> what's the room-temperature ML-estimated Young modulus of P6/mmm Ta0.96Nb0.04B1.92?
537 GPa
Keep in mind that the ML-estimated elastic modulus E of Zr4AlN3 (space group P63/mmc) is 257 GPa.
Working with Lu0.65Sc0.35MnSi? Remember its ML-estimated elastic modulus E is 155 GPa.
Regarding Tl2Al0.04Zr0.96Se3 [Imm2], its ML-estimated elastic modulus is 32.3 GPa.